A machine-learned model estimated all of the following values to approximate the stated functional; they are not calculations or measurements. Some random noise has been added.

Note that the estimated HSE association energy (neutral defects, positive means attraction) for Se on O's site next to Se on O's site in rutile TiO2 (P42/mnm) is about 0.78 eV.
Modelling a N-site vacancy next to Ta at an interstitial site in sinoite (disilicon dinitride oxide) with estimated HSE, one finds that the binding energy (positive if they attract) (between neutral defects) is 3.84 eV.
The table lists the estimated r²SCAN minimum segregation energy (interface minus semiconductor interior, at the most favourable site) for oxygen at an interstitial site at the interface that Si (001) forms with TiO2 (remark: an idealized interface; a learned potential made the glass) as -1.17 eV.
Estimated relaxed adhesion energy (work per area to split the interface, minimized over which surface keeps the impurity) for Cu (001) bonded to V2C (111) with 11.2 atoms of chlorine per square nanometre in between (remark: not checked against measurements) (estimated r²SCAN): 0.5 J/m2.
The estimated r²SCAN relaxed interfacial work of separation for a layer of Ru (0001) on a substrate of B-terminated HfB2 (0001) with 5.0 atoms of oxygen per square nanometre sandwiched between them (remark: not checked against measurements) is 2.03 J/m2.
According to estimated r²SCAN, the work of separation (relaxed separated slabs minus the joined interface, per unit area, with the impurity on its preferred side) for Sb (0001) on Mo-terminated Mo3Si (001) with fluorine at an areal density of 8.4 nm^-2 trapped beneath the film (remark: not checked against measurements) equals about 0.2 J/m2.
For a defect pair of the niobium interstitial and the manganese interstitial (Nb_i–Mn_i) in zinc-blende Si0.5Ge0.5 (compositionally ordered alloy), the binding energy (neutral pair from neutral constituents, > 0 is attractive) at the estimated HSE level of theory is 1.1 eV.
For a Fe_{Si}-O_{Ge} pair in zinc-blende Si0.5Ge0.5 (F-43m, #216, ordered arrangement of the alloy atoms), we find the estimated HSE E_bind (neutral pair from neutral constituents, isolated defects minus complex) to be 2.12 eV.
The estimated HSE data give the pair dissociation energy (energy needed to split the neutral pair into isolated neutral defects) for a complex of carbon at a site normally held by S and a single magnesium atom replacing W at nearest-neighbour separation in monolayer WS2 as about 1.1 eV.
Result for Pd (111) on polar orthorhombic hafnia-structured ZrO2 (210) with magnesium impurities at 4.3e14 cm⁻² where the two meet (remark: this method failed a lab check: a work of adhesion's change between two substrates), estimated r²SCAN+rVV10 level, work of separation: about 2.32 J/m2.
Entry for magnesium substituting for Si at the interface that SiGe (110) forms with Ni2Si (Co2Si type) (remark: an idealized interface): estimated r²SCAN segregation energy (dopant energy at the best interface site minus that inside the semiconductor) = -2.49 eV.
[estimated HSE] The stepwise interstitial binding energy for one oxygen atom in an interstitial position held at the vacancy-dopant cluster InV in diamond-cubic Ge (remark: all defects neutral) is 1.8 eV.
The estimated r²SCAN number for the bulk-to-interface transfer energy (dopant energy at the best interface site minus that in the semiconductor) of substitutional sulfur at the junction of Ca (fcc) and Si (001) (remark: an idealized interface) is -4.6 eV.
